A machine-learned model estimated all of the following values to approximate the stated functional; they are not calculations or measurements. Some random noise has been added.

Estimated relaxed interfacial work of separation for Al2O3 (100) (β-gallia type) coated with Ni (111), with Cl at an areal density of 10.2 nm^-2 at the boundary (remark: not checked against measurements) (estimated r2SCAN): 0.11 J/m2.
In the case of the complex formed by vanadium at an interstitial site and Hf at an interstitial site in alpha-quartz SiO2 (No. 154), the E_bind (energy released on pairing) for neutral defects from estimated HSE06 is about 1.5 eV.
If estimated r2SCAN+rVV10 is used for the Pt (111)-on-Ga-terminated 211 MAX-structured Ti2GaC (0001) interface carrying 12.3 H atoms per square nanometre (remark: this method has passed no lab check, and failed one on pairs that react), the resulting separation energy per unit area (after relaxation, impurity kept on the side that minimizes the energy) is about 2.31 J/m2.
If you need the work of separation for the Tl (0001)-on-HfO2 (210) (polar orthorhombic hafnia type) interface carrying N at a dose of 4.4e14 cm^-2 (remark: this method failed a lab check: a work of adhesion's change between two substrates), estimated r2SCAN+rVV10 gives 0.81 J/m2.
Estimated HSE06 puts the pair binding energy (neutral pair from neutral constituents, positive if bound) for the Sc_i–Cl_O complex in rutile tin(IV) oxide (P42/mnm) at -0.4 eV.
For a system consisting of the interface between W (110) and N-terminated TaN (10-12) (tungsten carbide type) containing Mn at 0.83 monolayer coverage (remark: not checked against measurements), the estimated r2SCAN relaxed adhesion energy (work per area to split the interface, minimized over which surface keeps the impurity) is 3.59 J/m2.
For the Ga2V cluster in diamond-cubic Ge (Fd-3m) after capturing the Fe interstitial (remark: all defects neutral), estimated HSE06 gives the stepwise interstitial binding energy as 3.2 eV.
